# Values estimated by a neural network for real and hypothetical materials (not calculations)

ML-r2SCAN+rVV10 run on Cd(0001) on Zr-ended SrZrO3(010) (orthorhombic perovskite structure) (remark: this method failed a lab check) finished: work of separation (WoS) = 0.67 J m⁻²
ML-r2SCAN+rVV10 run on Sr-terminated SrZrO3(010) (orthorhombic perovskite type)/Re(0001) interface (remark: this method failed a lab check) finished: work of separation (WoS) = 1.07 J m⁻²
ML-r2SCAN+rVV10 run on ReB2(10−10) (rhenium diboride type)/Cu(111) interface (remark: this method failed a lab check) finished: work of separation (WoS) = 3.90 J m⁻²
ML-r2SCAN+rVV10 run on CdF2(111) (fluorite type)/Cr(110) interface (remark: this method failed a lab check) finished: work of separation (WoS) = 1.64 J m⁻²